Output of a DFT surrogate for possibly hypothetical materials:

amorphous As84Zn16 oxide was studied in ML-r²SCAN (remark: a learned potential made the glass), where its static dielectric constant equals 8.8. Within ML-r²SCAN, amorphous Hf82Ge10Zr8 oxide (remark: a learned potential made the glass) is found to have a static dielectric constant of 18.3.